A fitted model's guesses.

| Formula | Space group | System | Method | Remark | Transition level above valence band (0/-1) [eV] |
|---|---|---|---|---|---|
| ordered Ga₀.₂₅Al₀.₇₅N | Pmn2₁ | substitutional C impurity at the N site | ML-r²SCAN with HSE06 band edges | further charges may be stable | 1.69 |
| Cu2ZnSnS4 | I-4 | Cs on Zn's site | ML-HSE06 | further charges may be stable | 0.40 |
| YTaO4 | I-4 | Mg on Y's site | ML-HSE06 | further charges may be stable | 0.87 |
| Ag₃NbS₄ | P-43m | substitutional Fe impurity at the Nb site | ML-HSE06 | further charges may be stable | 0.71 |
| BrLaO₂Sr | Cmcm | Br monovacancy | ML-r²SCAN with HSE06 band edges | further charges may be stable | 4.54 |
| GeOSr₃ | Pm-3m | substitutional Mg impurity at the Sr site | ML-r²SCAN with HSE06 band edges | further charges may be stable | 0.47 |
| MoP₂S₈Sr₂ | C2/m | S antisite on the Mo site | ML-HSE06 | further charges may be stable | 1.12 |
| La₂S₃ | Ia-3 | S monovacancy | ML-DD-RSH-CAM | further charges may be stable | 3.69 |